Machine-learning estimates, not calculations

[ML-r²SCAN+rVV10] tetragonal SnO2(100) covered by cubic PbTe(100): separation work = 0.47 J/m²
[ML-r²SCAN+rVV10] cubic ZrRu(111) covered by cubic CoAl(110): separation work = 4.11 J/m²
[ML-r²SCAN+rVV10] cubic RuSi(100) covered by tetragonal ThOTe(001): separation work = 0.86 J/m²
[ML-r²SCAN+rVV10] monoclinic As2Te3(001) covered by orthorhombic ScGe(010) (remark: this method failed a lab check: work of separation): separation work = 1.51 J/m²